Machine-learning estimates, not calculations

With ML-DFT-HSE06, we obtain for a vanadium interstitial defect complexed with a hafnium vacancy in baddeleyite-type HfO₂ (remark: shallow levels aren't counted) a transition level ε(2-/3-) measured from the VBM of 4.46 eV.